# Values estimated by a neural network for possibly hypothetical materials (not first-principles results)

Formula, Symmetry, Case, Method, Formation energy [eV]
Sr2LiGe, P21/m, "neutral Li vacancy, Li-rich", ML-r2SCAN meta-GGA, 0.47